Surrogate-model predictions

At the ML-predicted r²SCAN+rVV10 level, tetragonal chromium dioxide (100) with a rhombohedral Ti<sub>8</sub>C<sub>5</sub>(01-12) overlayer shows a work of separation per unit area of 4.1 J/m2.

According to ML-predicted r²SCAN+rVV10, orthorhombic barium chloride (001) with a cubic palladium(110) overlayer (remark: this method failed a lab check: work of separation) has a work of separation per unit area of 0.9 J/m2.

According to ML-predicted r²SCAN+rVV10, the interface between scandium(0001) and beryllium oxide (10−10) (remark: this method failed a lab check: a work of adhesion's change between two substrates) has an interface separation energy of 1 J/m2.

At the ML-predicted r²SCAN+rVV10 level, orthorhombic silver thiophosphate (100) with a hexagonal niobium nitride (10-10) overlayer (remark: this method failed a lab check: work of separation) shows a work of separation per unit area of 0.8 J/m2.

At the ML-predicted r²SCAN+rVV10 level, cubic Na<sub>3</sub>OCl(100) with a tetragonal V<sub>3</sub>S(110) overlayer (remark: this method failed a lab check: work of separation) shows a work of separation per unit area of 1.8 J/m2.

According to ML-predicted r²SCAN+rVV10, the interface between niobium(110) and β-gallia-structured gallium oxide (010) (remark: this method failed a lab check: a work of adhesion's change between two substrates) has an interface separation energy of 3.4 J/m2.

At the ML-predicted r²SCAN+rVV10 level, cubic HfIr<sub>3</sub>(100) with a monoclinic Pt<sub>3</sub>Si(10-1) overlayer shows a work of separation per unit area of 4.6 J/m2.

At the ML-predicted r²SCAN+rVV10 level, orthorhombic potassium cuprate(III) (110) with a rhombohedral PtCoO<sub>2</sub>(01-12) overlayer (remark: this method failed a lab check: work of separation) shows a work of separation per unit area of 0.9 J/m2.

According to ML-predicted r²SCAN+rVV10, orthorhombic K<sub>2</sub>PtS<sub>2</sub>(011) with a trigonal platinum ditelluride (0001) overlayer (remark: this method failed a lab check: work of separation) has a work of separation per unit area of 0.4 J/m2.

At the ML-predicted r²SCAN+rVV10 level, Pm-3m Cu3Au(100) on P4/nmm BaZrN2(001) (remark: this method failed a lab check: work of separation) shows a work of separation per unit area of 1.1 J/m2.

At the ML-predicted r²SCAN+rVV10 level, orthorhombic indium monosulfide (100) with a tetragonal platinum manganese (001) overlayer (remark: this method failed a lab check: work of separation) shows a work of separation per unit area of 2.4 J/m2.

At the ML-predicted r²SCAN+rVV10 level, the interface between sodium(110) and Nb-terminated niobium diboride (0001) (remark: this method has passed no lab check, and failed one on pairs that react) shows an interface separation energy of 1.3 J/m2.

According to ML-predicted r²SCAN+rVV10, Fm-3m Co2FeAl(110) on Pm-3m SrTl(110) has a work of separation per unit area of 2.2 J/m2.

According to ML-predicted r²SCAN+rVV10, Pm-3m SmRh(111) on Pm-3m HoRh(100) has a work of separation per unit area of 3.8 J/m2.

According to ML-predicted r²SCAN+rVV10, cubic zinc diselenide (100) with a tetragonal yttrium disilicide (001) overlayer (remark: this method failed a lab check: work of separation) has a work of separation per unit area of 1.8 J/m2.

According to ML-predicted r²SCAN+rVV10, I4/mcm W5Si3(110) on Pm-3m CsAu(110) (remark: this method failed a lab check: work of separation) has a work of separation per unit area of 1.4 J/m2.

At the ML-predicted r²SCAN+rVV10 level, rhombohedral sodium azide (01-12) with a cubic YZn(100) overlayer (remark: this method failed a lab check: work of separation) shows a work of separation per unit area of 0.8 J/m2.

According to ML-predicted r²SCAN+rVV10, P21/m MoTe2(001) on Im-3m Fe(111) has a work of separation per unit area of 1.5 J/m2.

According to ML-predicted r²SCAN+rVV10, monoclinic hafnium trisulfide (001) with a cubic carbon(110) overlayer has a work of separation per unit area of 0.7 J/m2.

According to ML-predicted r²SCAN+rVV10, hexagonal technetium(0001) with a cubic cobalt(100) overlayer has a work of separation per unit area of 5.2 J/m2.

At the ML-predicted r²SCAN+rVV10 level, Pb(111) on ReB2(11−20) (rhenium diboride structure) (remark: this method has passed no lab check, and failed one on pairs that react) shows an interface separation energy of 2.1 J/m2.

At the ML-predicted r²SCAN+rVV10 level, cubic cadmium fluoride (110) with an orthorhombic iron diarsenide (001) overlayer shows a work of separation per unit area of 1.1 J/m2.

According to ML-predicted r²SCAN+rVV10, monoclinic Sr<sub>2</sub>Ru<sub>3</sub>O<sub>10</sub>(10-1) with a cubic LaNi<sub>2</sub>(100) overlayer has a work of separation per unit area of 4.1 J/m2.

According to ML-predicted r²SCAN+rVV10, Fm-3m LaH2(111) on P213 PdGa(100) has a work of separation per unit area of 2 J/m2.